Properties predicted by machine learning for possibly hypothetical materials

La2NiIn (P4/mmm) | ML-r2SCAN meta-GGA | ω_p 4.10 eV
SrCu2Zn5 (Immm) | ML-r2SCAN meta-GGA | ω_p 6.21 eV
Y2ScZnC (P4/mmm) | ML-r2SCAN meta-GGA | plasma energy ħω_p (r2SCAN) 2.61 eV
Au5AsSe6 (Cmcm) | ML-r2SCAN meta-GGA | ω_p 2.55 eV
HfZrCo2Zn (C2/m) | ML-r2SCAN meta-GGA | ω_p 2.69 eV
PtIn2Te5 (R-3m) | ML-r²SCAN+rVV10, from the Fermi surface | average unscreened plasma frequency 2.34 eV
Ba2Sr3Ni4 (P21/c) | ML-r2SCAN meta-GGA | ω_p 1.50 eV
V5Nb4Ni (P4/mmm) | ML-r2SCAN meta-GGA | ω_p 4.60 eV
SrNiC (P42/mmc) | ML-r2SCAN meta-GGA | ω_p 3.02 eV
Zr4AlC2S (P-6m2) | ML-r2SCAN meta-GGA | ω_p 3.19 eV
FeCu4Zn5 (P4/mmm) | ML-r2SCAN meta-GGA | ω_p 6.96 eV
Ca2Pd6Si (R-3m) | ML-r2SCAN meta-GGA | ω_p 3.74 eV
Zr14AlV7Ag7Pd3 (P4/mmm) | ML-r2SCAN meta-GGA | ω_p 2.30 eV
ScHfIrNb (F-43m) | ML-r2SCAN meta-GGA | ω_p 4.56 eV
NiGeSe4 (Cmc21) | ML-r²SCAN+rVV10 | ω_p 1.01 eV
Ba6Ta2ON (P21/c) | ML-r²SCAN+rVV10 | ω_p 1.47 eV
Hf3VNi24Sb4 (Cm) | ML-r2SCAN meta-GGA | ω_p 1.80 eV
dicalcium nitride (Ca2N) (Cmcm) | ML-r2SCAN meta-GGA | ω_p 2.34 eV
Sr3Mg2Si2 (C2/m) | ML-r2SCAN meta-GGA | ω_p 2.51 eV
ErBe13 (Fm-3c) | ML-r2SCAN meta-GGA | ω_p 4.23 eV
Mg4Sc6As8P12Ir15 (P31m) | ML-r2SCAN meta-GGA | ω_p 2.27 eV
Ba3LaCu3Si4Pt2 (C2/m) | ML-r2SCAN meta-GGA | ω_p 3.05 eV
MnP2 (Pnnm) | ML-r2SCAN meta-GGA | ω_p 2.28 eV
La2VNi2B2N3 (I4/mmm) | ML-r2SCAN meta-GGA | ω_p 3.13 eV